Surrogate-model predictions

formula; symmetry; case; theory; remark; result
Ge-I; -; substitutional P atom complexed with a substitutional S atom; ML-HSE06; shallow levels aren't counted; (-1/+1) charge transition level above the VBM 0.74 eV
bixbyite In2O3; Ia-3; C on O's site next to interstitial Li; estimated HSE06; shallow levels aren't counted; (+1/+3) charge transition level above the VBM 2.32 eV
CuAu-I ordered In0.5Ga0.5As; P-4m2; Al-on-In substitution complexed with interstitial Ni, ordered arrangement of the alloy atoms; surrogate HSE06; shallow levels aren't counted; (0/+1) charge transition level above the VBM 0.1 eV
β-Ga2O3; C2/m; W-on-Ga substitution complexed with interstitial Cu; ML-HSE06; shallow levels aren't counted; (+1/+2) charge transition level above the VBM 3.17 eV
Si2N2O; Cmc21; F on O's site next to Zn on Si's site; estimated HSE06; shallow levels aren't counted; (-1/0) charge transition level above the VBM 1.19 eV
alpha-Al2O3; R-3c; Be-on-Al substitution complexed with a C-on-Al substitution; ML-predicted HSE06; shallow levels aren't counted; (-6/-5) charge transition level above the VBM 7.82 eV
hexagonal La2O3; -; F-on-O substitution complexed with an I-on-O substitution; surrogate HSE06; shallow levels aren't counted; (0/+2) charge transition level above the VBM 4.46 eV
HfSiO4; I41/amd; La on Hf's site next to Sr on Si's site; ML-predicted HSE06; shallow levels aren't counted; (-1/0) charge transition level above the VBM 1.22 eV